ML-r2SCAN+U shifted to the HSE06 gap gives SnV₄O₁₂ (P2/m, no. 10) a direct optical absorption onset E_onset at 1 μm⁻¹ of 3.6 eV.

ML-r²SCAN predicts that Ge₇S₁₀ (R32, no. 155) has a maximum phonon gap of 39 cm^-1.

ML-r2SCAN+rVV10 with HSE06 band edges predicts that a Pm-3m SrTl (100)/Ia-3 Sc₂O₃ (100) stack (remark: this method failed a lab check) has an E_F − E_v at the interface of 4.7 eV.

ML-r²SCAN predicts that Sr₂Ti₃Sb (R-3m, no. 166) has an elastic constant C13 of 30 GPa.

ML-r2SCAN+rVV10 gives 48.2ZrO₂–17.6Ta₂O₅–34.1SiO₂ glass (mol%) (remark: a learned potential made the glass) an average cation CN of 5.4.

ML-r2SCAN+rVV10 predicts that a film of Ce (001) on baddeleyite-structured ZrO₂ (001) (remark: this method failed a lab check) has an equilibrium contact angle of 68 deg.

ML-r²SCAN gives SrSnO₂ (P2₁/c, no. 14) a m_pol (holes) of 1.3 m₀.

ML-r2SCAN+U predicts that BiMnO(AsO₄) (P-1, no. 2) has a zone-center wavenumber ν_LO of the highest longitudinal mode of 865 cm^-1.

ML-r2SCAN+rVV10 with HSE06 band edges predicts that Bi on the Se site (Bi_{Se}) in MoSeS (R3m, no. 160) (remark: further charges may be stable) has an acceptor level (0/−) below E_c of 1.2 eV.

ML-r2SCAN+rVV10 gives Pbcn FeAl₃Si₂ (001)/P6₃/mmc Ru (0001) a Φ(FeAl₃Si₂) − Φ(Ru) of -0.5 eV.

ML-r2SCAN+rVV10 predicts that Ir₄Ru₃O₁₈ (Pmn2₁, no. 31) has a ρ of 7.7 g/cm3.

ML-r2SCAN shifted to the HSE06 gap predicts that Na₂AcPtS₈ (P-3, no. 147) has a direct optical absorption onset E_onset at 1 μm⁻¹ of 1.3 eV.